Rough figures, taken from calculations and perturbed at random

With approximate HSE06 hybrid DFT, we obtain for the Zr–As complex (Zr_Si–As_Si) in alpha-quartz SiO2 in P3221, #154 a pairing energy for neutral defects (energy cost of separating the pair) of 0.13 eV.

Calculations on In on Ga's site next to Mg on Ga's site in beta-Ga2O3 in C2/m with approximate HSE06 hybrid DFT yield a pairing energy for In_Ga^{×} + Mg_Ga^{×} -> (In_Ga–Mg_Ga)^{×} (energy cost of separating the pair) of 0.13 eV.